Estimated by a model fitted to DFT

## TiAl(101) on a Cs2TeBr6(111) substrate
surrogate r2SCAN+rVV10 results
remark: this method failed a lab check: work of separation
W_sep: 1.13 J/m²

## P6/mmm LaGa2(10-11) on Cc Cu2GeS3(010)
surrogate r2SCAN+rVV10 results
remark: this method failed a lab check: work of separation
W_sep: 1.53 J/m²

## SiO2(110) [I-42d] on a BaMg2P2(0001) substrate
surrogate r2SCAN+rVV10 results
W_sep: 1.88 J/m²

## V3Si(110) on a CsH(100) substrate
surrogate r2SCAN+rVV10 results
remark: this method failed a lab check: work of separation
W_sep: 1.02 J/m²

## Fm-3m Cu(100) on P-4m2 InGaAs2(001) [zincblende (100)]
surrogate r2SCAN+rVV10 results
remark: this method failed a lab check: work of separation
W_sep: 1.78 J/m²

## Ga(100) on a Zr(0001) substrate
surrogate r2SCAN+rVV10 results
W_sep: 3.25 J/m²

## Pd3Sn(100) on a Fe3O4(100) substrate
surrogate r2SCAN+rVV10 results
W_sep: 2.16 J/m²

## P4/mmm NbIr(101) on P-31m SrSb2O6(10-11)
surrogate r2SCAN+rVV10 results
remark: this method failed a lab check: work of separation
W_sep: 2.74 J/m²